Values estimated by a neural network for materials that may not exist (not first-principles results):

[ML-r²SCAN] La2Al3Ge10 (P-3, no. 147): bulk modulus = 69 GPa
[ML-r2SCAN+rVV10] Rb4TeCrO6 (C2), (10-1) surface: ionization energy = 1.79 eV
[ML-r²SCAN] (105) Sn3AsS2 surface (I4/mmm, no. 139): work function = 4.40 eV
[ML-r²SCAN] V2CdGeSe4 (I-42m, no. 121), neutral point defect Va_V, V-rich: formation energy = 1.63 eV